Provenance: each value below was estimated by a machine-learned model emulating the named method, and none was calculated or measured. Some random noise has been added.

Entry for one vanadium atom in an interstitial position at the buried interface of Pb-covered Si(001) (remark: an idealized interface): ML-estimated r2SCAN interface segregation energy (referenced to the dopant inside the semiconductor, negative if the best interface site attracts it) = -1.0 eV.
In this work, the dopant segregation energy (positive if the dopant prefers the semiconductor interior to every interface site) for the Hf_i defect where PtGe meets Si(111) (remark: an idealized interface) at the ML-estimated r2SCAN level is -2.2 eV.
According to ML-estimated r2SCAN, the dopant segregation energy (best interface site relative to the semiconductor interior, negative if the interface is preferred) for the Ru/Si(110) heterointerface hosting the N-on-Si substitution (remark: an idealized interface) equals -3.42 eV.
With exchange and correlation described by ML-estimated r2SCAN, the segregation energy (best interface site versus semiconductor bulk, negative values favour pile-up) for an interstitial Cl atom at the plane of contact between Mo3Ge (A15) and Ge(110) (remark: an idealized interface) is about -2.05 eV.
The table lists the ML-estimated r2SCAN dopant segregation energy (positive if the dopant prefers the semiconductor interior to every interface site) for Bi occupying one Si site placed at the amorphous Ca0.8Ge0.2O1.2-on-SiGe(001) interface (remark: an idealized interface; a learned potential made the glass) as 0.0 eV.
ML-estimated r2SCAN predicts the segregation energy (energy change on moving the dopant from inside the semiconductor to its most stable interface site) for Ta on Si(110) with substitutional Ge at the interface (remark: an idealized interface) to be -0.1 eV.
For one Mn atom in an interstitial position sitting between the RhO2 film and the Si(110) surface (remark: an idealized interface), the ML-estimated r2SCAN segregation energy (minimum dopant energy over interface sites minus its energy within the semiconductor) is about -0.3 eV.
For the Cu (fcc)/SiGe(110) heterointerface hosting Bi at a site normally held by Si (remark: an idealized interface), the dopant segregation energy expected from ML-estimated r2SCAN is about -1.3 eV.
The table lists the ML-estimated r2SCAN interface segregation energy for Mg on Si(001) with one W atom in an interstitial position at the interface (remark: an idealized interface) as about -1.9 eV.
The interfacial segregation energy (energy at the preferred interface site, taking the semiconductor interior as zero) obtained with ML-estimated r2SCAN for a single Ge atom replacing Si at the boundary between Si(111) and a film of Ir (fcc) (remark: an idealized interface) is -0.1 eV.
The ML-estimated r2SCAN result for the segregation energy (best interface site versus semiconductor bulk, negative values favour pile-up) of Al on a host lattice site in the interfacial region of YSb/Ge(001) (remark: an idealized interface) is about -0.56 eV.
For a system consisting of the Mo (bcc)/Ge(001) interface with one O atom in an interstitial position (remark: an idealized interface), the ML-estimated r2SCAN minimum segregation energy (interface minus semiconductor interior, at the most favourable site) is about -0.64 eV.
